1. amorphous Ti35Co49B16: ML-r²SCAN (remark: a learned potential made the glass) density 6.78 g/cm³
2. a-Mg–Ge–Sn–O (23.5 at.% Mg, 9.1 at.% Ge, 8.6 at.% Sn and 58.8 at.% O): ML-r²SCAN+rVV10 (remark: a learned potential made the glass) density 4.46 g/cm³
3. amorphous Ge35Ga5Bi60: ML-r²SCAN+rVV10 (remark: a learned potential made the glass) density 7.19 g/cm³
4. amorphous Co55Cr30Si15: ML-r²SCAN (remark: a learned potential made the glass) density 7.46 g/cm³
5. a-Al–B–Hf–O (24.5 at.% Al, 12.2 at.% B, 2.8 at.% Hf and 60.6 at.% O): ML-r²SCAN+rVV10 (remark: a learned potential made the glass) density 3.43 g/cm³
6. a-Ga–Hf–Zn–O (15.7 at.% Ga, 15.4 at.% Hf, 7.3 at.% Zn and 61.6 at.% O): ML-r²SCAN+rVV10 (remark: a learned potential made the glass) density 7.19 g/cm³
7. a-Si–In–Zn–Al–O (13.7 at.% Si, 12.1 at.% In, 9 at.% Zn, 4.3 at.% Al and 60.9 at.% O): ML-r²SCAN+rVV10 (remark: a learned potential made the glass) density 4.51 g/cm³
8. WTi metallic glass (atomic ratio W:Ti = 59:41): ML-r²SCAN (remark: a learned potential made the glass) density 13.00 g/cm³
9. a-Si–Al–O–N (24.9 at.% Si, 13.4 at.% Al, 45.7 at.% O and 16.1 at.% N): ML-r²SCAN+rVV10 (remark: a learned potential made the glass) density 2.74 g/cm³
10. a-Ga–Si–O (34.8 at.% Ga, 4.3 at.% Si and 60.9 at.% O): ML-r²SCAN+rVV10 (remark: a learned potential made the glass) density 4.84 g/cm³
11. FeZrB metallic glass (atomic ratio Fe:Zr:B = 63:7:30): ML-r²SCAN (remark: a learned potential made the glass) density 7.06 g/cm³
12. a-Hf–Ca–O–N (29 at.% Hf, 7.3 at.% Ca, 60.5 at.% O and 3.2 at.% N): ML-r²SCAN+rVV10 (remark: a learned potential made the glass) density 8.36 g/cm³
13. amorphous Ga73Ba27 oxynitride with 37% N: ML-r²SCAN+rVV10 (remark: a learned potential made the glass) density 5.35 g/cm³
14. amorphous Hf70Ni26Al4 oxide: ML-r²SCAN+rVV10 (remark: a learned potential made the glass) density 8.79 g/cm³
15. a-AsTeSe (atomic ratio As:Te:Se = 12:10:78): ML-r²SCAN+rVV10 (remark: a learned potential made the glass) density 4.46 g/cm³
16. a-FeSiSbTe (atomic ratio Fe:Si:Sb:Te = 11:10:60:19): ML-r²SCAN+rVV10 (remark: a learned potential made the glass) density 5.83 g/cm³
17. a-SbSeS (atomic ratio Sb:Se:S = 49:15:36): ML-r²SCAN+rVV10 (remark: a learned potential made the glass) density 4.73 g/cm³
18. a-In–Sn–Hf–O (22.6 at.% In, 11.1 at.% Sn, 3.3 at.% Hf and 62.9 at.% O): ML-r²SCAN+rVV10 (remark: a learned potential made the glass) density 7.04 g/cm³
19. a-La–Si–Ta–O (27.4 at.% La, 7.9 at.% Si, 2.3 at.% Ta and 62.5 at.% O): ML-r²SCAN+rVV10 (remark: a learned potential made the glass) density 5.84 g/cm³
20. a-La–Te–Mg–O (20.4 at.% La, 10 at.% Te, 9.6 at.% Mg and 60.1 at.% O): ML-r²SCAN+rVV10 (remark: a learned potential made the glass) density 5.60 g/cm³
21. a-Ta–La–Ti–Nb–O (13.7 at.% Ta, 8.9 at.% La, 5.4 at.% Ti, 3.8 at.% Nb and 68.1 at.% O): ML-r²SCAN+rVV10 (remark: a learned potential made the glass) density 6.51 g/cm³
22. a-Nb–Ti–Ba–O (13.7 at.% Nb, 11 at.% Ti, 9.6 at.% Ba and 65.8 at.% O): ML-r²SCAN+rVV10 (remark: a learned potential made the glass) density 4.65 g/cm³
23. a-Si–Zn–O–N (33.8 at.% Si, 8.5 at.% Zn, 20.8 at.% O and 36.9 at.% N): ML-r²SCAN+rVV10 (remark: a learned potential made the glass) density 3.21 g/cm³
24. amorphous Ge51B13S36: ML-r²SCAN+rVV10 (remark: a learned potential made the glass) density 3.77 g/cm³
25. a-Y–Ti–B–O (19.6 at.% Y, 15.2 at.% Ti, 2.2 at.% B and 63 at.% O): ML-r²SCAN+rVV10 (remark: a learned potential made the glass) density 4.61 g/cm³
26. a-Hf–Zr–Ti–O (15.3 at.% Hf, 9 at.% Zr, 9 at.% Ti and 66.7 at.% O): ML-r²SCAN+rVV10 (remark: a learned potential made the glass) density 7.00 g/cm³
27. a-Ti–Si–Zn–O (19.9 at.% Ti, 10.5 at.% Si, 4.5 at.% Zn and 65.2 at.% O): ML-r²SCAN+rVV10 (remark: a learned potential made the glass) density 3.47 g/cm³
28. amorphous Si48Co39P13 oxide: ML-r²SCAN+rVV10 (remark: a learned potential made the glass) density 3.02 g/cm³
29. a-GaGeSbTe (atomic ratio Ga:Ge:Sb:Te = 6:8:10:76): ML-r²SCAN+rVV10 (remark: a learned potential made the glass) density 5.63 g/cm³
30. CoSiB metallic glass (atomic ratio Co:Si:B = 68:12:20): ML-r²SCAN (remark: a learned potential made the glass) density 7.77 g/cm³
31. a-Y–Ta–Ti–La–O (11.3 at.% Y, 9.6 at.% Ta, 9.3 at.% Ti, 4.1 at.% La and 65.7 at.% O): ML-r²SCAN+rVV10 (remark: a learned potential made the glass) density 6.05 g/cm³
32. amorphous B59Si28Li13 oxide: ML-r²SCAN+rVV10 (remark: a learned potential made the glass) density 2.05 g/cm³